Machine-learning estimates.

| formula | symmetry | case | functional | remark | result |
|---|---|---|---|---|---|
| Hf3CoN | No. 63 | - | ML-r²SCAN | - | elastic constant (C11) 322 GPa |
| InGaP2(100) (P-4m2) [zincblende (110)] with a Zr2Ni(110) (I4/mcm) overlayer | - | - | ML-r²SCAN+rVV10 with HSE06 band edges | this method failed a lab check | hole barrier 0.89 eV |
| LaNi3Si2 | No. 194 | - | ML-r²SCAN | - | interband ε2 (1 eV) 23.2 |
| Ca3P6O6N8 | P-3 | - | ML-r²SCAN | - | estimated least direct gap with spin-orbit coupling 5.08 eV |
| Sr3O2Br2 | C2/m | - | ML-r²SCAN+rVV10 | - | electron density of states mass 0.42 m_e |
| SrSn2Ir2 | No. 139 | - | ML-r²SCAN | - | reflectance (550 nm) 46.4 % |
| Pt(001)/Nb-terminated Nb2AlC(0001) stack | - | - | ML-r²SCAN+rVV10 | this method failed a lab check | contact angle 0 degrees |
| Zr4PtCu3 | Pmm2 | - | ML-r²SCAN | - | permittivity at 633 nm (ε1) -4.9 |
| Mg2ZrAl9Fe3Co9 | P-62m | - | ML-r²SCAN | - | absorption of a small sphere in water (700 to 1350 nm) 4.53 μm²/μm³ |
| Ca3Mg2Fe4Si6Rh6 | No. 160 | - | ML-r²SCAN | - | resistivity times mean free path 34.8 ×10⁻¹⁶ Ω m² |
| Ga22Ni20Ag2H3Pd | No. 119 | - | ML-r²SCAN | - | cohesive energy 3.84 eV/atom |
| Ca13Al8O30 | P-1 | - | ML-HSE06 | - | estimated least direct gap 4.86 eV |
| Sr3La9As4Pd4 | No. 12 | - | ML-r²SCAN | - | permittivity at 633 nm (ε2) 9.6 |
| MgAg6Al5 | No. 71 | - | ML-r²SCAN | - | interband ε2 (1 eV) 40.0 |
| GaSi3Po4 | No. 8 | - | ML-r²SCAN+rVV10 | - | absorption of a small sphere in water (700 to 1350 nm) 3.26 μm²/μm³ |
| (001)-oriented Ba2CoAs2 surface | No. 139 | - | ML-r²SCAN | - | estimated gap at face 0.41 eV |
| NbScSi2 | No. 123 | - | ML-r²SCAN | - | cohesive energy with spin-orbit coupling 5.54 eV/atom |
| CdZnCo2F8 | Cmmm | - | ML-r²SCAN+U | - | distance to the next valence band of its spin 0.015 eV |
| Rb7Na5Cd3Ga2Ni2S14 | Cm | - | ML-r²SCAN+rVV10 | - | density 3.42 g/cm³ |
| VCoCu2Se6 | Pm-3m | - | ML-r²SCAN+rVV10 | - | largest spin moment within a sphere 1.15 μB |
| LaRh2/InAs(001) interface | - | - | ML-r²SCAN with HSE06 band edges | this method failed a lab check | hole barrier 0.82 eV |
| MgCdS2 | No. 115 | - | ML-r²SCAN | - | strongest infrared line's intensity 553 km/mol |
| La4CuAu2Sb8 | I-42m | - | ML-r²SCAN+rVV10 | - | absorption of a small sphere in water (700 to 1350 nm) 7.79 μm²/μm³ |
| MoCo7 | No. 187 | neutral missing Co atom (v_Co), at the Co-rich extreme | ML-r²SCAN | - | change of net moment -0.43 μB |
| Ba3RhZn | Pmmn | - | ML-r²SCAN+rVV10 | - | cohesive energy 3.00 eV/atom |
| Sr3CrCu6Te3Pb3S11 | No. 164 | - | ML-r²SCAN | - | bulk over shear modulus 2.29 |
| Sr6GdSc(BO3)6 | No. 148 | - | ML-r²SCAN | - | hole mass (in the ab plane) 14.0 m_e |
| ErHf3Zn2SnRu4 | No. 166 | - | ML-r²SCAN | - | reflectance (650 nm) 50.5 % |
| (100)-oriented Ba7InSi7Ag15S30 surface | No. 121 | - | ML-r²SCAN | - | tensile surface stress averaged over directions 0.72 N/m |
| PrCu2Sn2 | No. 139 | - | ML-r²SCAN | - | Debye temperature of the mean phonon frequency 229 K |
| Tl2PdBr2Cl2 | Cmmm | - | ML-r²SCAN+rVV10 shifted to the HSE06 gap | - | onset of direct absorption at 10 per μm 3.60 eV |
| KAsF6 (potassium hexafluoroarsenate(V)) | No. 148 | - | ML-r²SCAN | - | total infrared intensity 1451 km/mol |